Estimated by a model fitted to DFT

crystal, method, remark, work of separation (WoS) [J/m²]
P63/mmc C(0001) on Pnma LaBO3(100), ML-r2SCAN+rVV10, this method failed a lab check: work of separation, 0.33
P63/mmc Ti2AlN(0001) on Pm-3n Mo3Ga(110), ML-r2SCAN+rVV10, -, 4.75